Surrogate-model predictions

We ran ML-estimated HSE06 on the nearest-neighbour configuration of Sn substituting for Al and the Li-on-Al substitution in α-Al2O3 and found that its binding energy for all-neutral constituents is 5.56 eV.
When B replacing a Sn atom next to Ni at a Sn site in rutile SnO2 in P42/mnm is calculated with surrogate HSE06 (remark: shallow levels aren't counted), the transition level above valence band (+2/+1) is 0.07 eV.
When Te(O) diffusing via V(O) [0] in rock-salt MgO is calculated with surrogate HSE06, the migration barrier is 4.7 eV.
When the Co_i defect and the Zn_Ge substitutional defect on neighbouring sites in diamond-cubic Ge is calculated with estimated HSE06, the neutral complex dissociation energy is 1.52 eV.
We ran estimated HSE06 on the H_i-Na_i pair in wurtzite GaN and found that its charge-neutral pair binding energy is 1.66 eV.
We ran ML-estimated HSE06 on the Cl_C-N_i complex in 4H-SiC and found that its binding energy (positive if they attract) (Cl_C(+2) + N_i(-1) → Cl_C–N_i(+1)) is 2.05 eV.
We ran surrogate HSE06 on Ga_i in charge state +1 in cuprite Cu2O and found that its hopping barrier for long-range diffusion is 0.63 eV.
We ran estimated HSE06 on the Re_Zn-W_Zn complex in zinc-blende ZnS and found that its binding energy (attraction positive) for Re_Zn(0) + W_Zn(0) → Re_Zn–W_Zn(0) is 0.61 eV.
We ran ML-HSE06 on a complex of W occupying one Ga site and one C atom in an interstitial position at nearest-neighbour separation in zinc-blende GaP in F-43m and found that its binding energy at E_F = the valence band's top is 0.03 eV.
When one Fe atom in place of a host Ga atom paired with a single Fe atom replacing Ga at nearest-neighbour distance in monoclinic Ga2O3 is calculated with ML-predicted HSE06, the neutral-state association energy is 0.1 eV.
We ran ML-estimated HSE06 on Fe on Ge's site next to N on O's site in quartz-type GeO2 (remark: shallow levels aren't counted) and found that its +3/+2 level, VBM-referenced is 0.5 eV.
When interstitial Fe, q = +4 in HfSiO4 in I41/amd (zircon-type) is calculated with estimated r2SCAN, the long-range migration barrier is 0.9 eV.
When a nearest-neighbor pair of B on the Si site and As replacing a N atom in beta-Si3N4 in P63/m is calculated with ML-HSE06 (remark: shallow levels aren't counted), the thermodynamic +1/0 level above the valence band is 1.63 eV.
We ran estimated HSE06 on a nearest-neighbor pair of lanthanum at a titanium site and beryllium substituting for strontium in tetragonal SrTiO3 and found that its binding energy (positive if they attract) (Be_Sr(0) + La_Ti(+1) → Be_Sr–La_Ti(+1)) is 1 eV.
We ran surrogate HSE06 on the Ca_Si-K_i pair in alpha-quartz SiO2 in P3221 and found that its fixed-charge binding energy (q = -1) is 2.68 eV.
When the Zn_Mo substitutional defect with the O_S substitutional defect as its nearest neighbour in molybdenite (MoS2) in P63/mmc is calculated with ML-HSE06, the complex binding energy with E_F at the conduction band's bottom is 0.24 eV.